Neural-network predictions for possibly hypothetical materials

When a Pb<sub>Bi</sub> center in sillenite Bi<sub>12</sub>SiO<sub>20</sub> (in the growth that favours it most) is calculated with ML-r²SCAN with HSE06 band edges (remark: further charges may be stable), the ΔH<sub>f</sub> (E<sub>F</sub> = E<sub>VBM</sub> + E<sub>g</sub>/2) is 0.23 eV.
When an Al<sub>In</sub> center in InAl<sub>3</sub>N<sub>4</sub> (Pm) (in the growth that favours it most) is calculated with ML-r²SCAN with HSE06 band edges (remark: further charges may be stable), the ΔH<sub>f</sub> (E<sub>F</sub> = E<sub>VBM</sub> + E<sub>g</sub>/2) is -0.39 eV.